Calculated results with some random noise added

Calculations on interstitial helium diffusion in BeO (space group P63mc) (wurtzite, charge 0) with approximate HSE06 yield a migration energy (along [0 0 1]) of 2.24 eV.